# Approximate values from a learned model (not calculations)

## HfMnCo₂Ir₂Ga₂ in No. 115
ML-r2SCAN results
predicted band gap: 0.00 eV

## Rb₂CdAu₄S₄ in No. 72
ML-r2SCAN results
high-frequency dielectric constant: 5.07